Machine-learning estimates, not calculations

| Crystal | Symmetry | Case | Functional | Result |
|---|---|---|---|---|
| h-BN | P63/mmc | Ge on B's site next to interstitial Cr | estimated HSE06 hybrid DFT | pairing energy for (Ge_B-Cr_i) (q = -1) formed from Ge_B (q = -1) + Cr_i (q = 0) (energy released on pairing) 1.44 eV |
| wurtzite aluminum nitride | - | (Fe_Al–Li_i) defect complex | surrogate HSE06 hybrid DFT | pairing energy for neutral defects (energy released on pairing) 3.28 eV |
| monoclinic hafnium oxide | P2_1/c, #14 | (Li_Hf–Sr_Hf) defect complex | ML-estimated HSE06 hybrid DFT | pairing energy for (Li_Hf-Sr_Hf) (q = -1) formed from Li_Hf (q = -1) + Sr_Hf (q = 0) (energy released on pairing) 1.85 eV |
| Al2O3 (alumina) | C2/m, #12 | Ta interstitial migration, θ-phase, q = +3 | estimated HSE06 hybrid DFT | migration barrier 1.36 eV |